ML-r2SCAN predicts that rhombohedral Mo11C16 (molybdenum carbide) (R-3m) has a largest atomic moment of 0.24 μB.